Approximate values from a learned model for materials that may not exist.

| formula | symmetry | theory | resistivity ρ at 300 K [μΩ cm] |
|---|---|---|---|
| Na7Cd5 | C2/m | ML-DFT (r2SCAN) | 27.4 |
| In2Rh3Al5 | Cmc21 | ML-DFT (r2SCAN) | 35.8 |
| orthorhombic Y16Zn40Ge7Au | #63 | ML-DFT (PBEsol) | 59 |
| trigonal Y9Hf14Zr2N24 | #143 | ML-DFT (PBEsol) | 24.8 |
| cubic SrMg11Pt7 | #197 | ML-PBEsol with spin–orbit coupling | 21.6 |
| tetragonal LuHf12TiN12 | #131 | ML-DFT (r2SCAN) | 31.4 |
| monoclinic Zr3Si2 | #12 | ML-DFT (r2SCAN) | 50 |
| cubic LiMg3Pb2 | #224 | ML-DFT (PBEsol) | 35.9 |
| ZrNbGa3NiMo | P-3m1 | ML-DFT (PBEsol) | 50 |
| monoclinic NbVMnH | #12 | ML-DFT (r2SCAN) | 39.0 |
| monoclinic MgSc2Ti4Ir | #11 | ML-DFT (r2SCAN) | 146 |
| TiWMoCr | F-43m | ML-DFT (PBEsol) | 14.9 |